Estimated by a model fitted to DFT

At the ML-hybrid DFT (HSE06) level, the Hf_Si–Ba_Si center in α-quartz SiO2 (space group P3_221) shows an E_bind for Ba_Si^2- + Hf_Si^0 ⇌ (Ba_Si-Hf_Si)^2- (positive = bound) of 0.23 eV.
According to ML-estimated hybrid DFT (HSE06), the Sn_Hf–N_O center in m-HfO2 has an E_bind for N_O^5+ + Sn_Hf^0 ⇌ (N_O-Sn_Hf)^5+ (positive = bound) of 0.4 eV.
According to ML-estimated hybrid DFT (HSE06), the Cu_i–O_N center in α-GaN has an E_bind for Fermi energy at the conduction band edge (positive = bound) of 1.09 eV.